Predictions of a model fitted to DFT for known or invented materials (not simulated directly)

ML-r2SCAN predicts that NbCrN on GaN(000-1) has an interface energy per unit area of -0.1 J m-2.
ML-r2SCAN gives Zn2LaPN4 (I-42m, tetragonal) an average linear thermal expansion coefficient at 300 K of 7 ×10⁻⁶ K⁻¹.
an ML model of the study of adsorption in HSE06 (starting from r2SCAN's structures) gives the (130) surface of Ba2Y3Fe3Sn7Pt3 (Cmmm) a CH3 adsorption energy (HSE06) of 0.4 eV.
ML-r2SCAN+rVV10 gives CaHBr(001) (P4/nmm) grown on BiTaO4(010) (Pnna) (remark: this method failed a lab check) an ideal work of separation of 0.2 J m-2.
ML-r2SCAN+rVV10 predicts that a (112)-oriented surface of Ru4PdMg7La4 (Ibam, orthorhombic) has a surface energy of 1.1 J m-2.
ML-r2SCAN+rVV10 with HSE06 band edges gives a TmAu(111) (Pm-3m) contact to AlInAs2(100) (P-4m2) [zincblende (110)] (remark: this method failed a lab check; 4f levels left out) an n-type Schottky barrier of 0.6 eV.
ML-r2SCAN+rVV10 predicts that ReO3(110) covered by In(101) (remark: this method failed a lab check) has an ideal work of separation of 0.7 J m-2.
ML-r2SCAN predicts that Co2La6C (C2/m, monoclinic) has a predicted bandgap of 0.0 eV.
ML-r2SCAN with HSE06 band edges predicts that Mg incorporated on the Nd sublattice in MoNdO4Br (P-1, triclinic) (remark: further charges may be stable; 4f levels left out) has an ε(-/0) − E_v of 1.1 eV.
ML-HSE06 + spin-orbit coupling predicts that the interface of Hg0.3125Cd0.3125Mg0.375Se with GaAsSb (Sb fraction 0.8125), pseudomorphic on GaSb(001) (remark: this method failed a lab check) has a valence band offset E_v(Hg0.3125Cd0.3125Mg0.375Se) − E_v(GaAs0.1875Sb0.8125) of -1.4 eV.
ML-r2SCAN+rVV10 gives 38.9Na2O–40.3SnO2–20.8WO3 glass (mol%) (remark: a learned potential made the glass) a ΔE_f of -2.0 eV/atom.
ML-r2SCAN gives W6PtY6N16 (C2, monoclinic) a ΔH_f of -1.1 eV/atom.